Surrogate-model predictions

the Nb₂B₃ (010)/GdNbO₄ (110) interface was studied in ML-predicted r²SCAN+rVV10 (remark: this method failed a lab check: work of separation), where its ideal work of separation (W_sep) equals 1.6 J m-2.

the YB₄ (100)/Mo₂C (101) interface was studied in ML-predicted r²SCAN+rVV10, where its ideal work of separation (W_sep) equals 3.8 J m-2.